{"compound": "CuPd(110)/scheelite-type LiYF4(112) interface", "method": "ML-r2SCAN+rVV10 with HSE06 band edges", "Φ_Bn [eV]": 4.50}
{"compound": "Ca2Ti3Zr2O12", "space_group": "P-1", "method": "ML-DFT (r2SCAN)", "remark": "without LO-TO splitting", "highest phonon wavenumber at q = 0 (without LO–TO splitting) [cm^-1]": 829}
{"compound": "KC6O3LiH2Cl2", "space_group": "P-1", "system": "K migration by the interstitial mechanism, charge: 1, path: the easiest", "method": "ML-HSE06 on a learned potential's paths", "migration energy [eV]": 0.47}
{"compound": "amorphous Dy0.9Si0.1O1.55 on 4H-SiC", "method": "ML-r2SCAN with hybrid band edges", "remark": "a learned potential made the glass; this method failed a lab check; 4f levels left out", "conduction band discontinuity (barrier for electrons) [eV]": 0.23}
{"compound": "P4/mmm TiAl(001) on Fm-3m Al(100)", "method": "ML-r2SCAN+rVV10", "remark": "this method failed a lab check", "ideal work of separation [J/m^2]": 4.17}
{"compound": "C", "space_group": "P6_3/mmc", "system": "dilute-limit Cr incorporation", "method": "ML-r2SCAN+rVV10", "solution energy relative to the elemental solute [eV]": 5.00}
{"compound": "YbGa2", "space_group": "P6_3/mmc", "method": "ML-DFT (r2SCAN)", "Drude plasma energy ħΩ_p [eV]": 2.37}
{"compound": "amorphous N76B19Ni5", "method": "ML-DFT (r2SCAN)", "remark": "a learned potential made the glass", "density ρ [g/cm3]": 3.08}
{"compound": "Ag2GaSe3", "space_group": "Cc", "method": "ML-r2SCAN+rVV10", "bulk elastic modulus [GPa]": 58}
{"compound": "Mg5B2", "space_group": "Cmmm", "method": "ML-DFT-PBEsol", "intrinsic resistivity at 300 K [uOhm cm]": 9.3}
{"compound": "ZnO2", "space_group": "Pa-3", "method": "ML-hybrid DFT (HSE06)", "predicted energy gap [eV]": 4.49}
{"compound": "Cs2TiW2TeO12", "space_group": "C2/m", "system": "(101) surface", "method": "ML-DFT (r2SCAN)", "surface energy γ [J/m^2]": 0.81}
{"compound": "NaBeTaO4", "space_group": "Pnma", "method": "ML-hybrid DFT (HSE06)", "predicted energy gap [eV]": 5.05}
{"compound": "WNb15B16", "space_group": "Cmm2", "system": "(010) surface", "method": "ML-DFT (r2SCAN)", "surface energy γ [J/m^2]": 3.39}
{"compound": "1L-Bi2Te3/Td-MoTe2", "method": "ML-r2SCAN+rVV10", "work per unit area to rigidly separate the interface [J/m^2]": 0.25}
{"compound": "a-Dy0.5Sr0.5S0.76N0.33 on a GaN substrate", "method": "ML-r2SCAN with hybrid band edges", "remark": "a learned potential made the glass; this method failed a lab check; 4f levels left out", "conduction band discontinuity (barrier for electrons) [eV]": 0.76}